ML-r2SCAN with HSE06 band edges predicts that V₅Si₃ on an InAlAs₂(110) substrate (remark: this method failed a lab check) has a barrier height ΦBn of 0.41 eV.
ML-r2SCAN with HSE06 band edges predicts that HfPt₃ on a SiGe(110) substrate (remark: this method failed a lab check) has a barrier height ΦBn of 0.73 eV.
ML-r2SCAN with HSE06 band edges gives YIn on a H-terminated diamond(001) substrate (remark: this method failed a lab check) a barrier height ΦBn of 3.76 eV.
ML-r2SCAN with HSE06 band edges predicts that Ta₅Si₃ on a SiGe(110) substrate (remark: this method failed a lab check) has a barrier height ΦBn of 0.64 eV.
ML-r2SCAN with HSE06 band edges predicts that Ti₂Ga on a H-terminated diamond(001) substrate (remark: this method failed a lab check) has a barrier height ΦBn of 4.91 eV.
ML-r2SCAN with HSE06 band edges predicts that GdSi on a 4H-SiC(0001̄) substrate (remark: this method failed a lab check; 4f levels left out) has a barrier height ΦBn of 2.33 eV.
ML-r2SCAN with HSE06 band edges predicts that ScPt on an In₂AsP(001) substrate (remark: this method failed a lab check) has a barrier height ΦBn of -0.23 eV.
ML-r2SCAN with HSE06 band edges gives NiP on an InGaAs₂(001) substrate (remark: this method failed a lab check) a barrier height ΦBn of 0.02 eV.
ML-r2SCAN with HSE06 band edges gives Ni₃B on an AlGaAs₂(110) substrate (remark: this method failed a lab check) a barrier height ΦBn of 0.84 eV.
ML-r2SCAN with HSE06 band edges gives ErAu2 on β-Ga2O3(001) (remark: this method failed a lab check; 4f levels left out) a barrier height ΦBn of -0.09 eV.
ML-r2SCAN with HSE06 band edges predicts that Lu₅Si₃ on an InGaAs₂(110) substrate (remark: this method failed a lab check) has a barrier height ΦBn of -0.19 eV.
ML-r2SCAN with HSE06 band edges gives YPt₃ on an In₂AsP(001) substrate (remark: this method failed a lab check) a barrier height ΦBn of -0.07 eV.